{"compound": "Sr2HfSnO6", "space_group": "P21/c", "method": "ML-r2SCAN", "low-frequency dielectric constant": 20}
{"compound": "orthorhombic Sn3W2O12", "space_group": "Pbcn", "method": "ML-r2SCAN", "low-frequency dielectric constant": 8}
{"compound": "tetragonal PdSiO4", "space_group": "I-4", "method": "ML-r2SCAN", "low-frequency dielectric constant": 6.4}
{"compound": "orthorhombic V2CoSn3Sb2O14", "space_group": "Imma", "method": "ML-r2SCAN", "low-frequency dielectric constant": 15}
{"compound": "cubic Zn4HfN4", "space_group": "I213", "method": "ML-r2SCANh", "low-frequency dielectric constant": 16}
{"compound": "orthorhombic PbB4O7", "space_group": "Pmn21", "method": "ML-r2SCAN", "low-frequency dielectric constant": 16}
{"compound": "ZnGeSiO5", "space_group": "Pc", "method": "ML-r2SCAN", "low-frequency dielectric constant": 8}
{"compound": "monoclinic Sr2RhF8", "space_group": "C2/m", "method": "ML-r2SCAN", "low-frequency dielectric constant": 6.5}
{"compound": "rhombohedral Ba2PbCeS6", "space_group": "R-3", "method": "ML-HSE06", "low-frequency dielectric constant": 28}
{"compound": "tetragonal MgV2O4", "space_group": "I41/a", "method": "ML-r2SCAN+U, with HSE06's ε∞", "low-frequency dielectric constant": 10}
{"compound": "monoclinic ZnGe(PO4)2", "space_group": "C2/m", "method": "ML-r2SCAN", "low-frequency dielectric constant": 11}
{"compound": "orthorhombic BaNd2O4", "space_group": "Pnma", "method": "ML-r2SCAN", "low-frequency dielectric constant": 23}
{"compound": "triclinic Sr2GdSiRhO7", "space_group": "P-1", "method": "ML-r2SCAN", "low-frequency dielectric constant": 14}
{"compound": "TaV2MoO6", "space_group": "R3", "method": "ML-r2SCAN+U and HSE06", "low-frequency dielectric constant": 16}
{"compound": "Ba4NaScSi2O19", "space_group": "P1", "method": "ML-r2SCAN", "low-frequency dielectric constant": 11}
{"compound": "monoclinic SrRuO3", "space_group": "P21/m", "method": "ML-r2SCAN", "low-frequency dielectric constant": 13}
{"compound": "triclinic Sr2MoSeO8", "space_group": "P1", "method": "ML-r2SCAN", "low-frequency dielectric constant": 10}
{"compound": "LaCuNb2O7Cl", "space_group": "P4/mmm", "method": "ML-r2SCANh", "low-frequency dielectric constant": 49}
{"compound": "monoclinic Ba3Ge2As4", "space_group": "C2/m", "method": "ML-r2SCAN and r2SCAN+rVV10", "low-frequency dielectric constant": 19}
{"compound": "monoclinic Na10Cr5I8Br12", "space_group": "P21/c", "method": "ML-r2SCAN+U and HSE06", "low-frequency dielectric constant": 8}
{"compound": "Al3AsTe3", "space_group": "Cm", "method": "ML-r2SCAN and r2SCAN+rVV10", "low-frequency dielectric constant": 10}
{"compound": "monoclinic CaPb2O2Cl2", "space_group": "C2/m", "method": "ML-PBEsol", "low-frequency dielectric constant": 15}
{"compound": "orthorhombic Na2LiCdF5", "space_group": "Ima2", "method": "ML-r2SCAN+U, with HSE06's ε∞", "low-frequency dielectric constant": 7}
{"compound": "tetragonal CaRh2O4", "space_group": "P4122", "method": "ML-r2SCAN+U, with HSE06's ε∞", "low-frequency dielectric constant": 10}